{"compound": "Sn3(BO3)2", "space_group": "R-3c", "system": "(01-12)-oriented surface, from the bulk band edges", "method": "ML-hybrid DFT (HSE06)", "ionisation energy [eV]": 5.99}
{"compound": "C4F5ON2Br", "space_group": "P-1", "method": "ML-hybrid DFT (HSE06)", "estimated VBM–CBM gap [eV]": 4.17}
{"compound": "LiZr2O3", "space_group": "P63/mcm", "system": "(10-10)-oriented surface, from the bulk band edges", "method": "ML-r²SCAN+U", "ionisation energy [eV]": 3.37}
{"compound": "melt-quenched amorphous Ge-S-Se (24 at.% S and 21 at.% Se, balance Ge)", "method": "ML-r²SCAN+rVV10", "remark": "a learned potential made the glass", "E_form [eV atom⁻¹]": -0.09}
{"compound": "amorphous Sb41Te43S16", "method": "ML-r²SCAN+rVV10", "remark": "a learned potential made the glass", "density [g/cm3]": 5.47}
{"compound": "Y5CSe4", "space_group": "I4/m", "method": "ML-DFT (r2SCAN)", "intrinsic resistivity at 300 K [μΩ cm]": 35.2}
{"compound": "MgHgS2", "space_group": "R3m", "method": "ML-r²SCAN+rVV10", "remark": "without LO-TO splitting", "maximum zone-center phonon frequency (no LO-TO splitting) [1/cm]": 339}
{"compound": "Ti3Ni2Pd2Si4", "space_group": "R-3m", "system": "(0001)-oriented surface", "method": "ML-DFT (r2SCAN)", "work function φ [eV]": 4.29}